Task: estimate the ML-r2SCAN result for rhombohedral NdAl3(BO3)4 (R32, rhombohedral).
Answer: shear elastic modulus 90 GPa